Machine-learning estimates, not calculations

compound	method	remark	W_sep [J/m²]
ScAl3(100) with a Ti8C5(01-12) overlayer	ML-predicted r2SCAN+rVV10	-	2.44
Pm-3m PrCd(110) on C2/m Sr2Ru3O10(100)	ML-predicted r2SCAN+rVV10	-	3.8
Pm-3m PdCu3(100) on Pm-3m LiTl(110)	ML-predicted r2SCAN+rVV10	-	2.33
NiAl(110) coating on corundum-type Ga2O3(0001)	ML-predicted r2SCAN+rVV10	this method failed a lab check: a work of adhesion's change between two substrates	1.44
SnO2(100) with a CsF(100) overlayer	ML-predicted r2SCAN+rVV10	-	0.31
YAg(110) with a Cu6Sn5(100) overlayer	ML-predicted r2SCAN+rVV10	-	2.36
Os(0001) coating on baddeleyite-type ZrO2(001)	ML-predicted r2SCAN+rVV10	this method failed a lab check: a work of adhesion's change between two substrates	1.66
RuO2(100) with a Sb2Te(0001) overlayer	ML-predicted r2SCAN+rVV10	-	0.78
Y6WO12(01-12) with a KO(110) overlayer	ML-predicted r2SCAN+rVV10	-	1.26
Co2Si(001) with a W5Si3(110) overlayer	ML-predicted r2SCAN+rVV10	-	4.51
RbHoS2(0001) with a NaBr(100) overlayer	ML-predicted r2SCAN+rVV10	-	0.16
I4/mmm TiAl3(112) on Fm-3m Ag(100)	ML-predicted r2SCAN+rVV10	-	2.3
Dy(10-11) with a VP(10-10) overlayer	ML-predicted r2SCAN+rVV10	-	3.08
Cmcm ScGe2(021) on I4/mmm BaO2(001)	ML-predicted r2SCAN+rVV10	this method failed a lab check: work of separation	1.03
TeO2(101) with a Ni3C(01-12) overlayer	ML-predicted r2SCAN+rVV10	this method failed a lab check: work of separation	1.74
Ir2Si(001) with a Ta2AlC(0001) overlayer	ML-predicted r2SCAN+rVV10	-	5.63